Machine-learning estimates, not calculations

- K(110) on MoB2(01−12): estimated r2SCAN+rVV10 (remark: this method has passed no lab check, and failed one on pairs that react) work of separation 1.34 J/m²
- antifluorite Ir2P(111)/cubic Ge(111) stack: estimated r2SCAN+rVV10 (remark: this method failed a lab check: work of separation) work of separation 3.13 J/m²
- Pnma SrZnO2(001) on Cmcm BaPdS2(010): estimated r2SCAN+rVV10 work of separation 1.19 J/m²
- monoclinic Ir4Si5(001)/trigonal Te(10-10) stack: estimated r2SCAN+rVV10 (remark: this method failed a lab check: work of separation) work of separation 1.41 J/m²
- Sn(100) on Ru-terminated RuSi(111): estimated r2SCAN+rVV10 (remark: this method has passed no lab check, and failed one on pairs that react) work of separation 2.59 J/m²
- Pnnm RuSb2(101) on P42/mmc PtS(001): estimated r2SCAN+rVV10 work of separation 1.52 J/m²
- Pm-3m BaZrO3(100) on P63mc CdSe(10-10): estimated r2SCAN+rVV10 work of separation 0.63 J/m²
- β-W(100)/tetragonal Zr2Ni(101) stack: estimated r2SCAN+rVV10 work of separation 4.84 J/m²
- hexagonal Hf(10-10)/tetragonal TiH2(101) stack: estimated r2SCAN+rVV10 work of separation 3.19 J/m²
- hexagonal Co(10-10)/cubic LaSb(100) stack: estimated r2SCAN+rVV10 work of separation 2.28 J/m²
- cubic SrZrO3(110)/cubic Y2Ti2O7(110) stack: estimated r2SCAN+rVV10 work of separation 1.56 J/m²
- cubic LaSn3(110)/cubic SrHg(111) stack: estimated r2SCAN+rVV10 work of separation 1.5 J/m²
- Sn(100) on Sr-ended SrHfO3(101) (orthorhombic perovskite structure): estimated r2SCAN+rVV10 (remark: this method failed a lab check: a work of adhesion's change between two substrates) work of separation 0.78 J/m²
- Ga(010) on Ta2O5(111): estimated r2SCAN+rVV10 (remark: this method failed a lab check: a work of adhesion's change between two substrates) work of separation 0.87 J/m²
- cubic Sc3InN(110)/cubic VH2(111) stack: estimated r2SCAN+rVV10 work of separation 1.79 J/m²
- Pm-3m BaSnO3(110) on Fm-3m NaCl(100): estimated r2SCAN+rVV10 work of separation 0.54 J/m²
- hexagonal LiPd(0001)/orthorhombic Pd3Te2(010) stack: estimated r2SCAN+rVV10 work of separation 2.32 J/m²
- Pt3Sn(111) on LaScO3(001): estimated r2SCAN+rVV10 (remark: this method failed a lab check: a work of adhesion's change between two substrates) work of separation 1.26 J/m²
- fcc Rh(110)/orthorhombic Ge2ON2(110) stack: estimated r2SCAN+rVV10 (remark: this method failed a lab check: work of separation) work of separation 2.33 J/m²
- hexagonal Cr2AlC(0001)/tetragonal CuAl2(211) stack: estimated r2SCAN+rVV10 work of separation 4.39 J/m²
- orthorhombic AuSn4(001)/tetragonal FeNi(101) stack: estimated r2SCAN+rVV10 work of separation 2.36 J/m²
- hexagonal MgB2(10-10)/monoclinic Ga2O3(100) stack: estimated r2SCAN+rVV10 (remark: this method failed a lab check: work of separation) work of separation 1.81 J/m²
- fcc Pt(111)/orthorhombic Co2Si(100) stack: estimated r2SCAN+rVV10 work of separation 4.32 J/m²
- Cmcm Zr3AlN(001) on P6/mmm LaGa2(0001): estimated r2SCAN+rVV10 work of separation 2.69 J/m²